This document contains no calculations or measurements, only machine-learned estimates of what each named method would give. Some random noise has been added.

When the Al(111)/TaSi₂(112̄1) interface after the addition of 8.7e14 Cl atoms per square centimetre (remark: this method has passed no lab check, and failed one on pairs that react) is treated with ML-predicted r2SCAN+rVV10, the relaxed separation energy per unit area is 0.6 J/m^2.
For reference, the ML-predicted r2SCAN+rVV10 film-substrate work of separation (including relaxation, with the impurity remaining on the surface where it is more stable) for Au(001) bonded to B-terminated NbB₂(0001) with 4.0 Zr atoms per square nanometre in between (remark: this method has passed no lab check, and failed one on pairs that react) is 3.5 J/m^2.
In the case of Cr(110) on Ta-terminated tungsten carbide-structured TaN(0001) with 2.7 atoms/nm² of O between them (remark: this method has passed no lab check, and failed one on pairs that react), the separation energy per unit area (after relaxation, impurity kept on the side that minimizes the energy) from ML-predicted r2SCAN+rVV10 is 4.0 J/m^2.
For the interfacial work of separation (both surfaces relaxed, impurity retained by the one that binds it more strongly) for the Al(001)/Ti-terminated TiB₂(0001) interface after the addition of 6.3 Cl atoms per square nanometre (remark: not checked against measurements), the ML-predicted r²SCAN value is 0.38 J/m^2.
The relaxed work of separation that ML-predicted r2SCAN+rVV10 assigns to the Ag(001)/RuB₂(110) stack with B impurities at 4.6e14 cm⁻² between the layers (remark: this method has passed no lab check, and failed one on pairs that react) is about 2.4 J/m^2.
Based on ML-predicted r²SCAN, the relaxed separation energy per unit area for the Ag(111)/Ta₂O₅(100) interface with 6.6e14 atoms/cm² of O (remark: not checked against measurements) is estimated at 0.9 J/m^2.
In this work, the relaxed work of separation (cost per unit area of detaching the film, with the impurity on the more favourable face) for the Co(0001)/La₂O₃(0001) stack with H at a coverage of 0.43 ML between the layers (remark: this method failed a lab check: a work of adhesion's change between two substrates) at the ML-predicted r2SCAN+rVV10 level is about 0.91 J/m^2.
In ML-predicted r²SCAN, the work of adhesion (energy per area to part the interface into relaxed surfaces, leaving the impurity where the energy is lower) associated with the Bi(0001)-on-Ta-terminated Ta₂AlC(0001) interface carrying Cr at an areal density of 9.8 nm^-2 (remark: not checked against measurements) is 2.2 J/m^2.
ML-predicted r2SCAN+rVV10 predicts the work of separation (relaxed, with the impurity staying on whichever surface gives the lower energy) for the Ca(111)/N-terminated Ta₂N(112̄1) junction incorporating 0.88 ML of O (remark: this method has passed no lab check, and failed one on pairs that react) to be 1.7 J/m^2.
The predicted relaxed separation work (lower of the values for leaving the impurity on the film or on the substrate) for the Cd(0001)/B-terminated Mo₂B(001) boundary decorated with 9.0 atoms of B per square nanometre (remark: not checked against measurements), using ML-predicted r²SCAN, is 1.0 J/m^2.
When Nb(110) deposited over 1.1e15 atoms/cm² of F on Mo₂C(111) (remark: not checked against measurements) is treated with ML-predicted r²SCAN, the relaxed work of separation is about 0.7 J/m^2.
For the Au(111)/YOF(0001) interface with Zr at 4.0 atoms per nm² (remark: not checked against measurements), the work of separation after relaxation expected from ML-predicted r²SCAN is 0.6 J/m^2.
Method: ML-predicted r²SCAN; property: relaxed work of separation; structure: Al(001) on TaSi₂(112̄1) with 2.6 C atoms per square nanometre between them (remark: not checked against measurements); value: about 2.05 J/m^2.
The ML-predicted r2SCAN+rVV10 prediction for the work of separation of an overlayer of Rh(111) on α-cristobalite-structured SiO₂(101) with 3.7 atoms of F per square nanometre at the buried interface (remark: this method failed a lab check: a work of adhesion's change between two substrates) is 0.8 J/m^2.
